ML-DFT (r2SCAN) predicts that Pd with Si in solid solution (450 K) has a free energy of segregation to grain boundaries of -0.95 eV.
ML-DFT (r2SCAN) predicts that Ge solute in hcp Co at 500 K has a free energy of segregation to grain boundaries of -0.29 eV.